Machine-learning estimates, not calculations

With ML-estimated HSE06, we obtain for the V_O defect next to one Na atom in an interstitial position in hafnon, HfSiO4 (remark: shallow levels aren't counted) a thermodynamic charge transition level (0/-1) from the valence band of 5.84 eV.